# Predictions of a model fitted to DFT for possibly hypothetical materials (not first-principles results)

With ML-r²SCAN+rVV10, we obtain for the (10-14) surface of Pb2Bi2Te3Se2 (P-3m1) a surface energy γ of 0.42 J/m2.